According to ML-r2SCAN+rVV10 with HSE06 band edges, monolayer PtTe$_{2}$ contacted by ZrTe$_{2}$ (remark: this method failed a lab check) has a Schottky barrier Φ$_{n}$ of 0.88 eV.

According to ML-r2SCAN+rVV10 with HSE06 band edges, monolayer Bi2Te3 on Co(10-10) (remark: this method failed a lab check) has a Schottky barrier Φ$_{n}$ of -0.70 eV.

At the ML-r2SCAN+rVV10 with HSE06 band edges level, monolayer GeS on TaN(110) (remark: this method failed a lab check) shows a Schottky barrier Φ$_{n}$ of 1.22 eV.

According to ML-r2SCAN+rVV10 with HSE06 band edges, monolayer PtSe$_{2}$ contacted by VN (100) (remark: this method failed a lab check) has a Schottky barrier Φ$_{n}$ of 0.52 eV.